Estimates from a network trained on simulations for known or invented materials.

ML-r2SCAN gives amorphous 50.8Ta2O5–46.2TiO2–3.1Nb2O5 (mol%) (remark: a learned potential made the glass) a static dielectric constant of 22. ML-r2SCAN predicts that a-Ga0.92Sr0.08O0.254N0.804 (remark: a learned potential made the glass) has a static dielectric constant of 12. ML-r2SCAN predicts that amorphous 59P2O5–22Sc2O3–19Al2O3 (mol%) (remark: a learned potential made the glass) has a static dielectric constant of 6.3. ML-r2SCAN predicts that amorphous Co67La14B13Ca6 oxide (remark: a learned potential made the glass) has a static dielectric constant of 15. ML-r2SCAN predicts that amorphous Al76Ge18Si6 oxynitride with 50% N (remark: a learned potential made the glass) has a static dielectric constant of 10. ML-r2SCAN gives amorphous 64.9SiO2–28.7WO3–6.4B2O3 (mol%) (remark: a learned potential made the glass) a static dielectric constant of 5.2. ML-r2SCAN predicts that a-Ge54Te17Se29 (remark: a learned potential made the glass) has a static dielectric constant of 25. ML-r2SCAN gives amorphous Hf78Zr22 oxynitride with 22% N (remark: a learned potential made the glass) a static dielectric constant of 23. ML-r2SCAN predicts that a-Ge13Sb83Te4 (remark: a learned potential made the glass) has a static dielectric constant of 36. ML-r2SCAN gives amorphous 42.9B2O3–57.1SrO (mol%) (remark: a learned potential made the glass) a static dielectric constant of 8. ML-r2SCAN gives a-Ge62Se32Sn6 (remark: a learned potential made the glass) a static dielectric constant of 26. ML-r2SCAN predicts that a-Hf0.76La0.24O0.94N0.627 (remark: a learned potential made the glass) has a static dielectric constant of 24. ML-r2SCAN gives a-Al0.52Sc0.22Si0.13Mg0.13O1.186N0.209 (remark: a learned potential made the glass) a static dielectric constant of 11. ML-r2SCAN predicts that a-Zr52Bi19Te29 (remark: a learned potential made the glass) has a static dielectric constant of 21. ML-r2SCAN predicts that a-H55Ta17N20C8 (ρ = 2.335 g/cm³) (remark: a learned potential made the glass) has a static dielectric constant of 12. ML-r2SCAN predicts that a-As28S72 (remark: a learned potential made the glass) has a static dielectric constant of 7.2.